At the ML-HSE06 + spin-orbit coupling level, In0.625Al0.375P/In0.5625Al0.4375As on InAs(001) (remark: this method failed a lab check) shows a valence-band offset (first layer minus the second layer) of -0.18 eV. According to ML-r2SCAN meta-GGA, LiMgAlF6 [P4_2nm, no. 102] (temperature: 300) has a lattice contribution to the thermal conductivity at 300 K (directional average, single isotope per element, r2SCAN + BTE) of 7.0 W/(m K). According to ML-r2SCAN+rVV10 and PBEsol+U, SrCaMgS3 [Cmcm] has a static dielectric constant κ of 11.7. According to ML-r2SCAN meta-GGA, MnNiAs4 [P2/m, no. 10] has an enthalpy of formation of -0.24 eV per atom. According to ML-HSE06 hybrid DFT, amorphous Se56As21Ga14Ge9 (remark: a learned potential made the glass) has an estimated bandgap without tail states of 2.16 eV. According to ML-r2SCAN+rVV10, amorphous Al2O3-Ga2O3-SiO2 (molar ratio 75:17.3:7.7) (remark: a learned potential made the glass) has an elastic modulus of 150 GPa. According to ML-r2SCAN meta-GGA, Zr4Be2C5 [P-3m1, no. 164] has a ρ(300 K) of 15.5 μΩ·cm. According to ML-HSE06 hybrid DFT, KCuScO3 [Cmcm, no. 63] has an estimated bandgap of 3.35 eV. At the ML-r2SCAN meta-GGA level, CoPd14Sc [Amm2, no. 38] shows an unscreened plasma frequency of 3.98 eV. According to ML-r2SCAN+rVV10, a NiSi2(111)/NiCl2(0001) junction (remark: this method failed a lab check) has an ideal work of separation (W_sep) of 0.31 J m⁻². At the ML-r2SCAN+rVV10 level, a Rh(110)/Cu2CdSiTe4(103) junction (remark: this method failed a lab check) shows an ideal work of separation (W_sep) of 2.79 J m⁻². According to ML-r2SCAN+U+rVV10, K4AgMnSiF12 [I4_1md, no. 109] has a rigidity modulus of 14.2 GPa. According to ML-r2SCAN meta-GGA, BaPdGe2O7 [P-1] has a bulk modulus K of 88 GPa. According to ML-r2SCAN meta-GGA, Zr4CuMg [P4/nbm, no. 125] has an unscreened plasma frequency of 3.00 eV. At the ML model of a dielectric-dependent hybrid + spin-orbit coupling level, β-Al1.25Ga0.75O3/β-In0.25Ga1.75O3 on β-In0.25Ga1.75O3(010) (remark: this method failed a lab check) shows a valence-band offset (first layer minus the second layer) of -0.01 eV. At the ML-HSE06 hybrid DFT level, the H_{i} defect in Si3P4 [P-43m, no. 215] (remark: further charges may be stable) shows a (1+/0) CTL above the VBM of 0.93 eV. According to ML-r2SCAN with HSE06 band edges, a Ca5Ag3/Si(110) Schottky contact, with Ga segregated at the interface (remark: this method failed a lab check) has a Schottky barrier Φn of 0.60 eV. At the ML-r2SCAN with HSE06 band edges level, TiNi2Ga on 4H-SiC(0001) (remark: this method failed a lab check) shows a Schottky barrier Φn of 1.05 eV. At the ML-r2SCAN+U level, RbSr2Cr2F11 [I4/mmm, no. 139] shows a hole effective mass mh* of 34 m0. According to ML-r2SCAN meta-GGA, a Zr3Pt gate on Al2O3 (remark: a learned potential made the glass) has a rigid work of separation of 3.37 J m⁻². According to ML-r2SCAN meta-GGA, Rh2Sn on In2AsP(001) has an interfacial energy σ of 0.43 J m⁻². According to ML-r2SCAN+U, Ag2NiF8 [P2_1/c, no. 14] has a hole effective mass mh* of 6.1 m0. At the ML-HSE06 hybrid DFT level, Li2FeInO4 [I-4m2, no. 119] shows an estimated bandgap of 3.51 eV. At the ML-r2SCAN meta-GGA level, the spinel CdLa2Se4(111) surface (from the bulk band edges) shows an ionization energy of 4.79 eV.